ML-r2SCAN meta-GGA gives MgSiN2 in I-42d (at 300 K) an isotopically pure lattice thermal conductivity of 68 W/(m K).

ML-r2SCAN meta-GGA predicts that LiNiO2 in Pmmn (at 300 K) has an isotopically pure lattice thermal conductivity of 11 W/(m K).

ML-r2SCAN+U predicts that Cu2Co3O5 in P3m1 (at 300 K) has an isotopically pure lattice thermal conductivity of 25 W/(m K).

ML-r2SCAN meta-GGA gives K2Hf3TlAg3S9 in P-1 (at 300 K) an isotopically pure lattice thermal conductivity of 0.7 W/(m K).